ML-r2SCAN+rVV10 predicts that orthorhombic Cs3KBr4 in #65 has a cohesive energy of 3.13 eV/atom. ML-r2SCAN gives YZn2Cu2 in I4/mmm a cohesive energy of 3.23 eV/atom. ML-r2SCAN+rVV10 predicts that orthorhombic W5Rh2Se14 in #40 has a cohesive energy of 4.88 eV/atom. ML-r2SCAN gives rhombohedral Sr5Zn2As in #146 a cohesive energy of 2.28 eV/atom. ML-r2SCAN predicts that Sr3B28As2O10 in R3 has a cohesive energy of 6.32 eV/atom. ML-r2SCAN predicts that orthorhombic Na6Zn3Cu2S4Br14 in #52 has a cohesive energy of 2.80 eV/atom. ML-r2SCAN+rVV10 predicts that triclinic Ca9H8N2O7P in #2 has a cohesive energy of 4.62 eV/atom. ML-r2SCAN+rVV10 gives tetragonal Bi5Se4S in #139 a cohesive energy of 2.91 eV/atom. ML-r2SCAN gives rhombohedral LaLiB4C2 in #166 a cohesive energy of 6.02 eV/atom. ML-r2SCAN predicts that monoclinic Ca2Ta3Al4In3 in #11 has a cohesive energy of 4.42 eV/atom. ML-r2SCAN+rVV10 gives YAlN2 in P4/nmm a cohesive energy of 6.05 eV/atom. ML-r2SCAN predicts that tetragonal Cd3BeTe4 in #121 has a cohesive energy of 2.52 eV/atom. ML-r2SCAN gives tetragonal Nb15Zn4B6W2S in #99 a cohesive energy of 6.13 eV/atom. ML-r2SCAN+rVV10 gives monoclinic BiY6IO8F8 in #10 a cohesive energy of 6.11 eV/atom. ML-r2SCAN gives monoclinic YBi7Au8O24 in #6 a cohesive energy of 3.79 eV/atom. ML-r2SCAN predicts that Lu5GaSe4 in I4/m has a cohesive energy of 5.14 eV/atom. ML-r2SCAN+rVV10 predicts that hexagonal Tl2S3 in #186 has a cohesive energy of 2.90 eV/atom. ML-r2SCAN predicts that monoclinic MgSi2NiMo2Pt2 in #11 has a cohesive energy of 5.32 eV/atom. ML-r2SCAN+rVV10 gives orthorhombic Ir2MoO7 in #47 a cohesive energy of 5.41 eV/atom. ML-r2SCAN gives monoclinic Ag3Al(AsO4)2 in #12 a cohesive energy of 4.24 eV/atom. ML-r2SCAN predicts that monoclinic Pa8PbS17 in #12 has a cohesive energy of 5.84 eV/atom. ML-r2SCAN gives cubic Sc4OPr3 in #221 a cohesive energy of 4.58 eV/atom. ML-r2SCAN predicts that monoclinic Rb2SbB3O8 in #14 has a cohesive energy of 5.59 eV/atom. ML-r2SCAN gives orthorhombic SiOsO4 in #60 a cohesive energy of 5.99 eV/atom.